According to ML-r2SCAN, monoclinic Y2Pd2Ga3 (space group C2/m, #12) has a density of electronic states at εF of 0.51 per eV per atom.
At the ML-r2SCAN + spin-orbit coupling level, monoclinic Ca3HfGe2O9 (space group P21/c, #14) shows a spin-splitting strength α in the conduction band of 0.000 eV Å.